# Output of a DFT surrogate

Within ML-r²SCAN, PdNi3CoHf2As4 [Pm, No. 6] is found to have a plasma frequency of 1.6 eV.
Within ML-r²SCAN, Cr6Fe8Si2As7 [R-3c] is found to have a plasma frequency of 1.3 eV.
Within ML-r²SCAN, Y4MnVCo4 [C2] is found to have a plasma frequency of 1.8 eV.
Within ML-r²SCAN, Nd3Mg2Ge6IrRh3 [I4mm, No. 107] is found to have a plasma frequency of 3.6 eV.
Al3SrGe8 [P-4m2, No. 115] was studied in ML-r²SCAN, where its plasma frequency equals 3.2 eV.
Within ML-r²SCAN, W5BiNi2ZnO20 [P2/c, No. 13] is found to have a plasma frequency of 0.6 eV.
Within ML-r²SCAN, Sn2TaSe2 [R-3m] is found to have a plasma frequency of 5.0 eV.
AuScY2 [Pnma, No. 62] was studied in ML-r²SCAN, where its plasma frequency equals 1.5 eV.
Mg2ZnRh4Cu [P4/mmm, No. 123] was studied in ML-r²SCAN, where its plasma frequency equals 6.1 eV.
Within ML-r2SCAN, from the Fermi surface, Pd5BTe4 [I4/m, No. 87] is found to have a mean plasma frequency of 3.6 eV.
Sc8V4SbTe10Se8 [F-43m] was studied in ML-r²SCAN, where its plasma frequency equals 0.5 eV.
Within ML-r²SCAN, Li14Sn3Ge [I-42m] is found to have a plasma frequency of 3.2 eV.
Within ML-r²SCAN, Cu3Zn8BeMg2La10 [P4/mmm, No. 123] is found to have a plasma frequency of 3.0 eV.
Within ML-r²SCAN, La6SiAs7 [I4/mmm] is found to have a plasma energy in r2SCAN of 2.2 eV.
Within ML-r²SCAN, DyTcB2 [Pnma] is found to have a plasma frequency of 2.2 eV.
Within ML-r²SCAN, Sn2LiY9 [P4/mmm, No. 123] is found to have a plasma frequency of 2.1 eV.
CuPd7O2 [I4/mmm, No. 139] was studied in ML-r²SCAN, where its plasma frequency equals 3.4 eV.
FeZrHfGe2 [C2/m, No. 12] was studied in ML-r²SCAN, where its plasma frequency equals 1.9 eV.
Within ML-r²SCAN, GaCuFe [P4/nmm, No. 129] is found to have a plasma energy in r2SCAN of 6.1 eV.
Within ML-r²SCAN, SrSc4Ga2Mo2As [Fm-3m] is found to have a plasma frequency of 2.6 eV.
Co6Ba2P5 [I4/mmm, No. 139] was studied in ML-r²SCAN, where its plasma energy in r2SCAN equals 3.4 eV.
Within ML-r²SCAN, CaY3TePd2Au2 [P-42m, No. 111] is found to have a plasma frequency of 3.4 eV.
Within ML-r²SCAN, AuPdNb2 [Pmm2, No. 25] is found to have a plasma frequency of 5.5 eV.
PtHfSc [Pnma, No. 62] was studied in ML-r²SCAN, where its plasma frequency equals 2.4 eV.
Within ML-r²SCAN, SnGe6IrPt9Se6 [P1, No. 1] is found to have a plasma frequency of 2.2 eV.
MnGa9Co6Ni4 [I4/mmm] was studied in ML-r²SCAN, where its plasma frequency equals 4.1 eV.
TlAs2Ir4Pt2Rh2Pb2 [P1, No. 1] was studied in ML-r²SCAN, where its plasma frequency equals 2.8 eV.
BaSrPd2P2 [P-3m1] was studied in ML-r²SCAN, where its plasma frequency equals 4.6 eV.
ZrNp2Rb3S6 [C2/m, No. 12] was studied in ML-r2SCAN+rVV10, where its plasma frequency equals 1.6 eV.
NpTi4CuNi3 [Cmcm] was studied in ML-r²SCAN, where its plasma frequency equals 2.1 eV.
Nb3TiMg4N8 [R-3m, No. 166] was studied in ML-r²SCAN, where its plasma frequency equals 4.4 eV.
Ru2BaAs2 [C2/c, No. 15] was studied in ML-r²SCAN, where its plasma frequency equals 2.0 eV.